These calculated values have been blurred a little, so none is exact

approximate HSE predicts that the Ca-Y pair (Ca_Al–Y_Al) in corundum (Al2O3) has an E(+2/+1) - E_VBM of 0.44 eV.
approximate HSE gives the N-Ta pair (N_O–Ta_Hf) in ferroelectric orthorhombic HfO2 an E(+4/+3) - E_VBM of 0.88 eV.
approximate HSE predicts that the F-Sc pair (F_C–Sc_Si) in 4H-SiC in P6_3mc has an E(+2/+1) - E_VBM of 1.55 eV.
approximate HSE gives Zn on Al's site next to a vacancy of Al in wurtzite AlN in P63mc (remark: Zn_Al–v_Al can rearrange into a lower defect) an E(0/−1) - E_VBM of 1.35 eV.